Rough figures, taken from calculations and perturbed at random

Task: estimate the approximate HSE06 result for C on O's site next to Ga on Al's site in alpha-Al2O3 [R-3c].
Answer: transition level ε(3+/2+) measured from the VBM 2.48 eV

Q: What does approximate HSE06 give for S on O's site next to S on O's site in alpha-quartz SiO2 [P3221]?
A: The transition level ε(2+/1+) measured from the VBM is 1.88 eV.

Task: estimate the approximate HSE06 result for the magnesium–lanthanum complex (Mg_Hf–La_Zr) in ordered Hf0.5Zr0.5O2 [Pc] (compositionally ordered alloy) (remark: the host may rearrange around La_Zr–Mg_Hf(+1); the host may rearrange around La_Zr–Mg_Hf(0)).
Answer: transition level ε(1+/0) measured from the VBM 0.59 eV

Q: What does approximate HSE06 give for the fluorine–strontium complex (F_i–Sr_Zr) in monoclinic zirconium(IV) oxide (remark: Sr_Zr–F_i(-1) can rearrange into a lower defect; the host may rearrange around Sr_Zr–F_i(-1); Sr_Zr–F_i can rearrange into a lower defect)?
A: The transition level ε(1-/3-) measured from the VBM is 2.69 eV.

Task: estimate the approximate HSE06 result for the vacancy–sulfur complex (V_O–S_O) in baddeleyite-type hafnium(IV) oxide (remark: a level of S_O–v_O may be missing).
Answer: transition level ε(1+/0) measured from the VBM 4.68 eV

Q: What does approximate HSE06 give for the calcium–calcium complex (Ca_Al–Ca_Al) in w-aluminium nitride?
A: The transition level ε(2+/1+) measured from the VBM is 0.24 eV.

Task: estimate the approximate HSE06 result for the gallium–manganese complex (Ga_i–Mn_Ga) in wurtzite gallium mononitride [P63mc] (remark: Mn_Ga–Ga_i(+1) has rearranged away from the named sites; Mn_Ga–Ga_i(0) has rearranged away from the named sites; at or just beyond a band edge in HSE06).
Answer: transition level ε(1+/0) measured from the VBM 3.16 eV

Q: What does approximate HSE06 give for Na on Zn's site next to a vacancy of O in wurtzite ZnO [P63mc]?
A: The transition level ε(1+/1-) measured from the VBM is 2.2 eV.

Q: What does approximate HSE06 give for the chlorine–antimony complex (Cl_i–Sb_Si) in diamond cubic elemental silicon (remark: Sb_Si–Cl_i(+2) is lower with its parts further apart)?
A: The transition level ε(2+/0) measured from the VBM is 1.32 eV.

Q: What does approximate HSE06 give for Zn on Ga's site next to a vacancy of Ga in InGaZnO4 [P2/m] (an ordered alloy) (remark: the host may rearrange around Zn_Ga–v_Ga(-1))?
A: The transition level ε(1-/3-) measured from the VBM is 1.69 eV.

Task: estimate the approximate HSE06 result for the silicon–germanium complex (Si_C–Ge_C) in diamond (carbon).
Answer: transition level ε(1+/0) measured from the VBM 0.91 eV

Q: What does approximate HSE06 give for the silicon–silicon complex (Si_B–Si_B) in c-boron nitride?
A: The transition level ε(2+/1+) measured from the VBM is 4.39 eV.

Q: What does approximate HSE06 give for Be on Si's site next to Ti on Si's site in 4H-SiC [P63mc]?
A: The transition level ε(0/1-) measured from the VBM is -0.13 eV.

Task: estimate the approximate HSE06 result for the yttrium–lanthanum complex (Y_Zr–La_Zr) in zirconium(IV) silicate (ZrSiO4) [I41/amd].
Answer: transition level ε(1-/2-) measured from the VBM 0.71 eV

Q: What does approximate HSE06 give for the zinc–zinc complex (Zn_In–Zn_In) in ZB indium monophosphide (remark: the host may rearrange around Zn_In–Zn_In(0))?
A: The transition level ε(0/2-) measured from the VBM is 0.21 eV.

Task: estimate the approximate HSE06 result for the nitrogen–fluorine complex (N_O–F_O) in bixbyite diindium trioxide (remark: F_O–N_O(+5) may not be converged).
Answer: transition level ε(5+/4+) measured from the VBM 0.76 eV

Task: estimate the approximate HSE06 result for the vacancy–carbon complex (V_Ga–C_As) in cubic gallium monoarsenide (remark: C_As–v_Ga can rearrange into a lower defect).
Answer: transition level ε(2-/3-) measured from the VBM 0.23 eV

Q: What does approximate HSE06 give for a zinc divacancy (V_Zn–V_Zn) in zinc-blende ZnSe (remark: v_Zn–v_Zn(0) can rearrange into a lower defect; the host may rearrange around v_Zn–v_Zn(0); v_Zn–v_Zn can rearrange into a lower defect)?
A: The transition level ε(0/2-) measured from the VBM is 0.14 eV.

Task: estimate the approximate HSE06 result for the vacancy–strontium complex (V_Al–Sr_La) in rhombohedral perovskite lanthanum aluminium oxide (remark: the host may rearrange around Sr_La–v_Al(0)).
Answer: transition level ε(0/4-) measured from the VBM 1.77 eV

Task: estimate the approximate HSE06 result for the phosphorus–phosphorus complex (P_Te–P_Te) in zinc-blende cadmium(II) telluride [F-43m] (remark: a lower state of P_Te–P_Te(+1) may be missing).
Answer: transition level ε(2+/1+) measured from the VBM 0.51 eV

Q: What does approximate HSE06 give for the zinc–tantalum complex (Zn_Sn–Ta_Sn) in tetragonal rutile tin(IV) oxide?
A: The transition level ε(0/1-) measured from the VBM is 0.7 eV.

Task: estimate the approximate HSE06 result for the vacancy–nitrogen complex (V_O–N_O) in hexagonal lanthanum sesquioxide [P-3m1] (remark: a level of N_O–v_O may be missing).
Answer: transition level ε(0/1-) measured from the VBM 4.37 eV

Q: What does approximate HSE06 give for the vacancy–germanium complex (V_O–Ge_Y) in cubic yttrium sesquioxide [Ia-3]?
A: The transition level ε(3+/1+) measured from the VBM is 2.58 eV.

Q: What does approximate HSE06 give for the hydrogen–vacancy complex (H_i–V_Ti) in anatase (titanium(IV) oxide) (remark: the host may rearrange around v_Ti–H_i(+1))?
A: The transition level ε(1+/3-) measured from the VBM is 1.47 eV.

Task: estimate the approximate HSE06 result for the silicon–lanthanum complex (Si_Hf–La_Hf) in zircon-type hafnium(IV) silicate (remark: the host may rearrange around La_Hf–Si_Hf(+1)).
Answer: transition level ε(2+/1+) measured from the VBM -0.31 eV

Q: What does approximate HSE06 give for the vacancy–nitrogen complex (V_W–N_Se) in 2H-tungsten(IV) selenide (remark: N_Se–v_W(0) is lower with its parts further apart)?
A: The transition level ε(0/1-) measured from the VBM is 0.01 eV.